Estimates from a network trained on simulations for materials that may not exist (not simulated directly)

At the ML-r²SCAN+rVV10 level, amorphous W70K30 oxide (remark: a learned potential made the glass) shows an E-modulus of 28 GPa. At the ML model of a dielectric-dependent hybrid + spin-orbit coupling level, β-Ga2O3/β-Al0.25In0.5Ga1.25O3 on β-Al0.75Ga1.25O3(−201) (remark: this method failed a lab check) shows a CBO (β-Al$_{0.25}$In$_{0.5}$Ga$_{1.25}$O$_{3}$ relative to β-Ga$_{2}$O$_{3}$) of -0.1 eV. According to ML-r²SCAN+rVV10, Mg$_{3}$As$_{2}$(0001) (P$\bar{3}$m1) (from the bulk band edges) has an IP of 3.7 eV. According to ML-r2SCAN, amorphous As$_{17}$Se$_{37}$Te$_{26}$Zr$_{20}$ (remark: a learned potential made the glass) has a DC dielectric constant of 20. According to ML-r²SCAN with HSE06 band edges, Zr-site Cr in ZrZnBi$_{2}$O$_{6}$ (R3) (remark: further charges may be stable) has a (+/0) donor level above the valence band of 1.5 eV. At the ML-r2SCAN level, the a-SiO$_{2}$/a-HfO$_{2}$ interface with Ga–Be oxide interlayer (cation ratio 75:25) (remark: a learned potential made the glass; this method failed a lab check; the HfO2 is largely crystalline) shows a threshold voltage shift of 0.13 V. At the ML-r2SCAN level, the I impurity in Mo at T = 800 K shows an intergranular segregation free energy of -1.7 eV. According to ML-r²SCAN on a learned potential's paths, V$_{\mathrm{O}}$ migration in TiO$_{2}$ (P4$_{2}$/mnm) (ion charge: -2, path: the easiest) has a diffusion barrier of 1.1 eV.